SrPd<sub>6</sub>Mn<sub>12</sub> [R-3m] | ML-DFT (r2SCAN) | formation enthalpy: -0.24 eV per atom
Ca(001) on Si-ended Mo3Si(110) (A15 structure) | ML-r2SCAN+rVV10 (remark: this method failed a lab check) | ideal work of separation (W<sub>sep</sub>): 2.00 J/m^2
CsBa2Ca5Tl2I7 [P-1] | ML-hybrid DFT (HSE06) | predicted energy gap: 0.61 eV
PbO<sub>2</sub> (plumbic oxide) [R-3m], (0001) face | ML-r2SCAN+rVV10 | VBM depth below vacuum: 8.45 eV
CdNiSe<sub>2</sub> [P222<sub>1</sub>] | ML-r2SCAN+rVV10 | formation enthalpy: -0.42 eV per atom
amorphous ZrCoP (atomic ratio Zr:Co:P = 45:26:29) | ML-DFT (r2SCAN) (remark: a learned potential made the glass) | density: 6.59 g/cm³
BaAlAg<sub>2</sub>Au<sub>4</sub> [R-3m] | ML-DFT (r2SCAN) | plasma frequency ω<sub>p</sub>: 4.84 eV
Hf<sub>2</sub>Nb<sub>4</sub>Ni<sub>6</sub>Rh<sub>12</sub>N<sub>3</sub> [C2/m] | ML-DFT (r2SCAN) | shear modulus μ: 110 GPa